Mg2CuS3 (Immm) by ML-r2SCAN meta-GGA → mean linear thermal expansion at 300 K 16.4 ppm/K
Fe2AlC (R3m) by ML-r2SCAN meta-GGA → mean linear thermal expansion at 300 K 9.3 ppm/K
BiScAlTe3 (No. 166) by ML-r2SCAN, quasi-harmonic to first order → mean linear thermal expansion at 300 K by r2SCAN 13.2 10⁻⁶/K
NaN (No. 62) by ML-r2SCAN, quasi-harmonic to first order → mean linear thermal expansion at 300 K by r2SCAN 30.9 10⁻⁶/K
Hf2Mg10AlAg10B (No. 221) by ML-r2SCAN, quasi-harmonic to first order → mean linear thermal expansion at 300 K by r2SCAN 16.6 10⁻⁶/K
Y2Te (P-3m1) by ML-r2SCAN meta-GGA → mean linear thermal expansion at 300 K 11.1 ppm/K
ZrNi3Ge2 (C2/m) by ML-r2SCAN, quasi-harmonic to first order → mean linear thermal expansion at 300 K by r2SCAN 10.4 10⁻⁶/K
Cu3Ge7Te7S4 (No. 225) by ML-r2SCAN+rVV10 → mean linear thermal expansion at 300 K 14.8 ppm/K
CuZn2InS4 (No. 121) by ML-r2SCAN, quasi-harmonic to first order → mean linear thermal expansion at 300 K by r2SCAN 8.3 10⁻⁶/K
LuIn8Bi7O24 (R-3) by ML-r2SCAN meta-GGA → mean linear thermal expansion at 300 K 7.7 ppm/K
Ta3PC2 (No. 63) by ML-r2SCAN, quasi-harmonic to first order → mean linear thermal expansion at 300 K by r2SCAN 5.7 10⁻⁶/K
In3RuO6 (R-3) by ML-r2SCAN, quasi-harmonic to first order → mean linear thermal expansion at 300 K by r2SCAN 7.0 10⁻⁶/K
ScAl3Se6 (No. 163) by ML-r2SCAN, quasi-harmonic to first order → mean linear thermal expansion at 300 K by r2SCAN 12.6 10⁻⁶/K
AgBiSe2 (No. 122) by ML-r2SCAN meta-GGA → mean linear thermal expansion at 300 K 7.4 ppm/K
HgSb2O6 (No. 162) by ML-r2SCAN, quasi-harmonic to first order → mean linear thermal expansion at 300 K by r2SCAN 7.1 10⁻⁶/K
Ra2SrTe2Pb3O12 (P-1) by ML-r2SCAN meta-GGA → mean linear thermal expansion at 300 K 11.4 ppm/K
Pa2AlC2 (No. 139) by ML-r2SCAN, quasi-harmonic to first order → mean linear thermal expansion at 300 K by r2SCAN 6.4 10⁻⁶/K
PdP2 (Pa-3) by ML-r2SCAN meta-GGA → mean linear thermal expansion at 300 K 6.4 ppm/K
Ca2As2H4CO11 (No. 166) by ML-r2SCAN+U → mean linear thermal expansion at 300 K 9.8 ppm/K
Cu2Sb9Pt12Rh (No. 12) by ML-r2SCAN meta-GGA → mean linear thermal expansion at 300 K 10.8 ppm/K
Ti5B4S3 (No. 194) by ML-r2SCAN, quasi-harmonic to first order → mean linear thermal expansion at 300 K by r2SCAN 7.3 10⁻⁶/K
Cr2NbC (No. 194) by ML-r2SCAN, quasi-harmonic to first order → mean linear thermal expansion at 300 K by r2SCAN 5.7 10⁻⁶/K
Si2Te4Au3O3 (P3) by ML-r2SCAN+rVV10 → mean linear thermal expansion at 300 K 12.0 ppm/K
Gd2Zr2O7 (No. 38) by ML-r2SCAN meta-GGA → mean linear thermal expansion at 300 K 8.5 ppm/K
Y2Sn2Te7 (No. 227) by ML-r2SCAN meta-GGA → mean linear thermal expansion at 300 K 13.9 ppm/K
CsSr4YAs4 (No. 26) by ML-r2SCAN+rVV10 → mean linear thermal expansion at 300 K 12.8 ppm/K
RuPd2 (No. 191) by ML-r2SCAN, quasi-harmonic to first order → mean linear thermal expansion at 300 K by r2SCAN 10.8 10⁻⁶/K
Ti7V7Ga15Ge7C8 (No. 38) by ML-r2SCAN, quasi-harmonic to first order → mean linear thermal expansion at 300 K by r2SCAN 10.1 10⁻⁶/K
Mg14Al5Ga2Fe7 (No. 139) by ML-r2SCAN meta-GGA → mean linear thermal expansion at 300 K 16.3 ppm/K
Zr8SnSi7 (P-1) by ML-r2SCAN, quasi-harmonic to first order → mean linear thermal expansion at 300 K by r2SCAN 7.9 10⁻⁶/K
PbZr3O8 (No. 121) by ML-r2SCAN meta-GGA → mean linear thermal expansion at 300 K 11.6 ppm/K
AgAlS2 (No. 122) by ML-r2SCAN+rVV10 → mean linear thermal expansion at 300 K 5.8 ppm/K